ML-DFT (r2SCAN) gives trigonal MnPd4Al5 (P3m1, No. 156) a −Re(ε)/Im(ε) at a wavelength of 633 nm of 0.53.
ML-DFT (r2SCAN) predicts that Mg8Sb (I4/mmm) has a −Re(ε)/Im(ε) at a wavelength of 633 nm of 1.44.
ML-DFT (r2SCAN) predicts that monoclinic Sc2HfN3 (C2/m, No. 12) has a −Re(ε)/Im(ε) at a wavelength of 633 nm of 1.97.
ML-r2SCAN+rVV10 predicts that trigonal LiTe2 (P-3m1, No. 164) has a −Re(ε)/Im(ε) at a wavelength of 633 nm of 4.18.
ML-DFT (r2SCAN) predicts that monoclinic Ti4Rh2Cu5 (P2/m, No. 10) has a −Re(ε)/Im(ε) at a wavelength of 633 nm of 0.06.
ML-DFT (r2SCAN) gives Ni3In2Se2 shandite a −Re(ε)/Im(ε) at a wavelength of 633 nm of 0.02.
ML-DFT (r2SCAN) predicts that ZrCo4B (P6/mmm) has a −Re(ε)/Im(ε) at a wavelength of 633 nm of 0.18.
ML-DFT (r2SCAN) gives MnGa2Co3 (P-62m) a −Re(ε)/Im(ε) at a wavelength of 633 nm of 0.07.
ML-DFT (r2SCAN) predicts that orthorhombic Fe2Rh3Y (Pbcm, No. 57) has a −Re(ε)/Im(ε) at a wavelength of 633 nm of 0.07.
ML-DFT (r2SCAN) gives cubic In3Cu3Ir2 (Fm-3m, No. 225) a −Re(ε)/Im(ε) at a wavelength of 633 nm of 0.26.
ML-DFT (r2SCAN) gives tetragonal Sr2YIn2Ir (I4/mmm, No. 139) a −Re(ε)/Im(ε) at a wavelength of 633 nm of 0.20.
ML-DFT (r2SCAN) predicts that Ca3SrN (Pnma) has a −Re(ε)/Im(ε) at a wavelength of 633 nm of 0.27.
ML-DFT (r2SCAN) predicts that Pd6NiSi (R-3) has a −Re(ε)/Im(ε) at a wavelength of 633 nm of 0.42.
ML-DFT (r2SCAN) predicts that hexagonal Sr2Pt7Ga12 (P-6, No. 174) has a −Re(ε)/Im(ε) at a wavelength of 633 nm of 0.25.
ML-DFT (r2SCAN) predicts that cubic Zr6CuSn (Pm-3, No. 200) has a −Re(ε)/Im(ε) at a wavelength of 633 nm of 0.54.
ML-DFT (r2SCAN) predicts that Ca4AlZnSiPd2Au (Pmm2) has a −Re(ε)/Im(ε) at a wavelength of 633 nm of 0.42.
ML-DFT (r2SCAN) gives tetragonal CaPd9La2 (P4/mmm, No. 123) a −Re(ε)/Im(ε) at a wavelength of 633 nm of 0.00.
ML-DFT (r2SCAN) gives CaAuGa (Pnma) a −Re(ε)/Im(ε) at a wavelength of 633 nm of 0.19.
ML-DFT (r2SCAN) gives hexagonal HfTi2 (P6/mmm, No. 191) a −Re(ε)/Im(ε) at a wavelength of 633 nm of 0.02.
ML-DFT (r2SCAN) predicts that tetragonal Pt5PbBi (I4/mmm, No. 139) has a −Re(ε)/Im(ε) at a wavelength of 633 nm of 0.20.
ML-DFT (r2SCAN) predicts that cubic GaPd2Cu (Fm-3m, No. 225) has a −Re(ε)/Im(ε) at a wavelength of 633 nm of 0.55.
ML-DFT (r2SCAN) predicts that tetragonal ordered Li3Al0.2In0.8 (P4/mmm, No. 123) has a −Re(ε)/Im(ε) at a wavelength of 633 nm of 2.11.
ML-DFT (r2SCAN) gives monoclinic Sc8Pd2Ga (Cm, No. 8) a −Re(ε)/Im(ε) at a wavelength of 633 nm of 0.11.
ML-r2SCAN+rVV10 predicts that Sn4PSSe2 (P2/m) has a −Re(ε)/Im(ε) at a wavelength of 633 nm of 0.04.
ML-DFT (r2SCAN) predicts that rhombohedral Ca4Ag3 (R-3m, No. 166) has a −Re(ε)/Im(ε) at a wavelength of 633 nm of 1.92.
ML-DFT (r2SCAN) predicts that orthorhombic PdPtSi (Cmmm, No. 65) has a −Re(ε)/Im(ε) at a wavelength of 633 nm of 0.10.
ML-DFT (r2SCAN) gives orthorhombic SrPdZn (Imma, No. 74) a −Re(ε)/Im(ε) at a wavelength of 633 nm of 0.70.
ML-r2SCAN+rVV10 predicts that trigonal NaInSb (P-3m1, No. 164) has a −Re(ε)/Im(ε) at a wavelength of 633 nm of 0.02.
ML-DFT (r2SCAN) gives trigonal Mg6Al2Cu (P-3m1, No. 164) a −Re(ε)/Im(ε) at a wavelength of 633 nm of 1.34.
ML-r2SCAN+rVV10 gives Tl6In2Ga2NCl2F2 (R-3m) a −Re(ε)/Im(ε) at a wavelength of 633 nm of 0.07.
ML-DFT (r2SCAN) gives trigonal Ba3HoCu2Ge6 (P-3m1, No. 164) a −Re(ε)/Im(ε) at a wavelength of 633 nm of 0.00.
ML-DFT (r2SCAN) predicts that triclinic Ga2Cu7Ni3Pt8 (P-1, No. 2) has a −Re(ε)/Im(ε) at a wavelength of 633 nm of 0.46.